Every entry in this file is a machine-learned estimate of what the listed functional would return, not a calculated or measured result. Some random noise has been added.

For nitrogen on a lattice site complexed with yttrium on a lattice site in Si, ML-predicted HSE06 gives the E_bind for neutral pair from neutral constituents (positive if bound) as about 3.4 eV.
System: the complex formed by a substitutional W impurity and Cl at an interstitial site in Ge; functional: ML-predicted HSE06; binding energy for neutral defects (> 0 is attractive): about 1.4 eV.
Going by ML-predicted HSE06, the pair binding energy (positive = bound) for neutral pair from neutral constituents for the Co$_{Si}$–Cu$_{i}$ complex in zinc blende SiGe (atomically ordered alloy) should be 1.9 eV.
The pairing energy for neutral pair from neutral constituents (energy released on pairing) obtained with ML-predicted HSE06 for a complex of a manganese interstitial and nitrogen replacing silicon in zinc-blende Si0.5Ge0.5 (F-43m, no. 216, ordered alloy structure) is 2.0 eV.
The ML-predicted HSE06 pairing energy for neutral defects (> 0 is attractive) for an indium–lithium defect pair (In<sub>Ge</sub>–Li<sub>Ge</sub>) in zincblende Si<sub>0.5</sub>Ge<sub>0.5</sub> (No. 216, an ordered alloy) is about 1.5 eV.
With the ML-predicted HSE06 functional, the vacancy-dopant cluster binding energy (amount by which the neutral cluster lies below all its isolated neutral parts) for a single InBeV defect in α-germanium works out to about 2.0 eV.
The ML-predicted HSE06 binding energy (positive if they attract) (between neutral defects) for a substitutional Re dopant next to a Zn interstitial defect in diamond-cubic Ge (Fd3̄m) is 2.6 eV.
For Re on Si's site next to interstitial B in diamond cubic Si (Fd-3m), the ML-predicted HSE06 binding energy (positive if they attract) (between neutral defects) is 2.99 eV.
What does ML-predicted HSE06 give for the binding energy (positive if they attract) (between neutral defects) of Agᵢ-Cᵢ in Si-I? 1.0 eV.
Evaluating the association energy (neutral pair from neutral constituents, isolated defects minus complex) for the Re–Fe complex (Re$_{Ge}$–Fe$_{i}$) in zincblende SiGe (atomically ordered alloy) with ML-predicted HSE06 gives about 1.6 eV.
Applied to a monovacancy with two P substituted in its first shell in Si after capturing interstitial Ag, ML-predicted HSE06 gives the neutral-interstitial binding energy as 4.4 eV.
System: a scandium-on-germanium substitution next to the manganese interstitial (Sc_Ge–Mn_i) in zinc blende Si0.5Ge0.5 (ordered alloy phase); functional: ML-predicted HSE06; binding energy (positive if they attract) (between neutral defects): about 1.5 eV.
